Surrogate-model predictions

{"compound": "corundum (alumina)", "system": "C-Fe pair (CAl–FeAl)", "method": "surrogate HSE06", "binding energy Eb (EF at midgap, positive if bound) [eV]": 1.1}
{"compound": "tetragonal zirconia", "system": "B diffusing interstitially, singly negative", "method": "surrogate HSE06", "migration barrier [eV]": 1.59}
{"compound": "α-quartz silica", "space_group": "#154", "system": "Sr-Si pair (Sr(Si)–Si(i))", "method": "ML-estimated HSE06", "remark": "shallow levels aren't counted", "donor level (+/0) above Ev [eV]": 3.41}
{"compound": "indium phosphide", "system": "Sc-H pair (Sc(In)–H(i))", "method": "ML-predicted HSE06", "binding energy Eb (Sc(In)^0 + H(i)^+ -> (Sc(In)-H(i))^+, positive if bound) [eV]": 0.22}
{"compound": "tetragonal strontium titanate", "space_group": "#140", "system": "Li-Na pair (LiSr–NaSr)", "method": "surrogate HSE06", "binding energy Eb (Li(Sr)^- + Na(Sr)^- -> (Li(Sr)-Na(Sr))^2-, positive if bound) [eV]": -0.17}
{"compound": "4H-SiC", "space_group": "P63mc", "system": "interstitial H next to interstitial Ni", "method": "ML-HSE06", "remark": "shallow levels aren't counted", "transition level (+/-) above Ev [eV]": 1.92}
{"compound": "monoclinic HfO2", "space_group": "P21/c", "system": "interstitial H next to interstitial Ni", "method": "ML-predicted HSE06", "remark": "shallow levels aren't counted", "double acceptor level (-/2-) above Ev [eV]": 5.58}
{"compound": "zinc selenide", "system": "Li-Ti pair (LiZn–TiZn)", "method": "estimated HSE06", "binding energy Eb (Li(Zn)^- + Ti(Zn)^0 -> (Li(Zn)-Ti(Zn))^-, positive if bound) [eV]": 0.03}
{"compound": "ZnTe", "space_group": "F-43m", "system": "Cl on Te's site next to Ge on Zn's site", "method": "ML-HSE06", "binding energy Eb (EF at midgap, positive if bound) [eV]": 0.7}
{"compound": "silicon", "system": "Cr-Fe pair (Cr(i)–Fe(i))", "method": "ML-predicted HSE06", "binding energy Eb (Cr(i)^+ + Fe(i)^+ -> (Cr(i)-Fe(i))^2+, positive if bound) [eV]": 0.14}
{"compound": "zinc-blende Si0.5Ge0.5", "system": "S-Sn pair (SGe–SnGe), modeled as an ordered alloy", "method": "ML-estimated HSE06", "binding energy Eb (S(Ge)^2+ + Sn(Ge)^0 -> (S(Ge)-Sn(Ge))^2+, positive if bound) [eV]": 0.06}
{"compound": "wurtzite AlN", "space_group": "P63mc", "system": "P on Al's site next to Y on Al's site", "method": "ML-estimated HSE06", "binding energy Eb (P(Al)^2+ + Y(Al)^0 -> (P(Al)-Y(Al))^2+, positive if bound) [eV]": 0.27}
{"compound": "IGZO", "space_group": "#10", "system": "Si-Ti pair (SiO–TiIn), modeled as an ordered alloy", "method": "ML-predicted HSE06", "remark": "shallow levels aren't counted", "transition level (7+/5+) above Ev [eV]": 0.9}
{"compound": "rhombohedral perovskite lanthanum aluminate", "system": "substitutional In impurity at the Al site next to interstitial vanadium", "method": "ML-estimated HSE06", "remark": "shallow levels aren't counted", "acceptor level (0/-) above Ev [eV]": 4.97}
{"compound": "CuAu-I ordered In0.5Ga0.5As", "system": "Lu-Sc pair (LuIn–ScIn), modeled as an ordered alloy", "method": "ML-estimated HSE06", "binding energy Eb (EF at the CBM, positive if bound) [eV]": -0.02}
{"compound": "zinc-blende GaSb", "space_group": "F-43m", "system": "F on Sb's site next to a vacancy of Ga", "method": "surrogate HSE06", "binding energy Eb (neutral defects, positive if bound) [eV]": 2.14}